Estimates only: a machine-learned model predicted what each named method would give, and no value below is a calculation or measurement. Some random noise has been added.

Estimated binding energy (cost of moving the two defects far apart, all species neutral) for the nearest-neighbour configuration of one N atom in an interstitial position and the Ni interstitial in germanium (surrogate HSE06): 1.76 eV.
With exchange and correlation described by surrogate HSE06, the total binding energy (fully separated minus clustered, neutral charge states throughout) for the vacancy-dopant cluster Te3SnV in silicon is 9.10 eV.
For the interfacial segregation energy of amorphous Sc0.9Si0.1O1.55 on Ge(001) with substitutional C at the interface (remark: an idealized interface; a learned potential made the glass), surrogate r2SCAN yields -0.7 eV.
We consider fluorite CaF2 with a single C atom replacing F sitting right next to P substituting for F (remark: all defects neutral), for which the surrogate HSE06 pair binding energy is 5.2 eV.
We consider the Al(111)/fluorite-type SrF2(110) boundary decorated with Cl at a dose of 2.8e14 cm^-2 (remark: this method failed a lab check: a work of adhesion's change between two substrates), for which the surrogate r2SCAN+rVV10 relaxed separation work (lower of the values for leaving the impurity on the film or on the substrate) is 0.57 J/m2.
Turning to Ta occupying one Zn site directly beside the In vacancy in InGaZnO4, the surrogate HSE06 neutral-state binding energy amounts to 4.9 eV.
In the surrogate HSE06 description of the vacancy-dopant cluster AlV in Si (Fd-3m) after capturing interstitial Li, the interstitial trapping energy (energy before capture minus energy after, neutral charge states throughout) is 1.6 eV.
[surrogate HSE06] The pair binding energy (energy of the isolated neutral defects minus that of the neutral pair) for one Zn atom in an interstitial position and Ni at an interstitial site in adjacent positions in the bixbyite Sc2O3 lattice is 0.9 eV.
In the surrogate r2SCAN description of the B-on-Si substitution at the interface between WNi4 and Si(110) (remark: an idealized interface), the segregation energy (best interface site versus semiconductor bulk, negative values favour pile-up) is -0.5 eV.
If surrogate r2SCAN is used for a single C interstitial sitting between the YB12 film and the Si(110) surface (remark: an idealized interface), the resulting best-site segregation energy (interface minus semiconductor interior) is -1.48 eV.
If surrogate r2SCAN is used for the amorphous Nb0.9Ti0.1O2.45/SiGe(001) interface with a single B atom replacing Si (remark: an idealized interface; a learned potential made the glass), the resulting segregation energy is about -0.23 eV.
In the case of the 1NN complex of La substituting for Ge with P occupying one O site in GeO2 (P42/mnm) (remark: all defects neutral), the defect-defect binding energy from surrogate HSE06 is 2.3 eV.
For one S atom in place of a host O atom and the Ru_i defect side by side in Al2O3 (R-3c), surrogate HSE06 gives the binding energy (neutral pair relative to its separate neutral parts, positive if bound) as 0.3 eV.
Entry for interstitial Ag with P occupying one Zn site as its nearest neighbour in wurtzite ZnO (remark: all defects neutral): surrogate HSE06 pairwise binding energy = 0.90 eV.
Applied to a single Si atom replacing Ge at the interface between amorphous TiZrO4 and Ge(001) (remark: an idealized interface; a learned potential made the glass), surrogate r2SCAN gives the dopant segregation energy (best interface site relative to the semiconductor interior, negative if the interface is preferred) as -1.7 eV.
